Neural-network predictions (not first-principles results).

ML-r²SCAN run on a-P0.53Sn0.26Mg0.21O2.055 (remark: a learned potential made the glass) finished: ε(0) = 7.45
ML-r²SCAN run on amorphous Si45Al22Zn17Fe16 oxide (remark: a learned potential made the glass) finished: ε(0) = 6.82
ML-r²SCAN run on a-Ta0.78Zr0.22O2.39 (remark: a learned potential made the glass) finished: ε(0) = 19.8
ML-r²SCAN run on a-Mg0.43Si0.4Bi0.17O1.485 (remark: a learned potential made the glass) finished: ε(0) = 9.7